- SrBe$_4$ (I4/mmm): ML-r2SCAN room-temperature resistivity 21.2 μΩ·cm
- Ti2Cu13GeC3 (R-3): ML-r2SCAN room-temperature resistivity 27.7 μΩ·cm
- BaGa2 (Fd-3m): ML-r2SCAN room-temperature resistivity 49 μΩ·cm
- Sn8Pt7Au (P1): ML-PBEsol + SOC room-temperature resistivity 25.8 μΩ·cm
- ScCaN$_2$ (P4/mmm): ML-PBEsol room-temperature resistivity 26.6 μΩ·cm
- Nd$_4$Cu$_2$SbIr$_{14}$Pd$_2$ (R-3m): ML-r2SCAN room-temperature resistivity 94 μΩ·cm
- Os$_2$P (Pnma): ML-r2SCAN room-temperature resistivity 56 μΩ·cm
- Ga$_3$Mo (P2/m): ML-r2SCAN room-temperature resistivity 42.1 μΩ·cm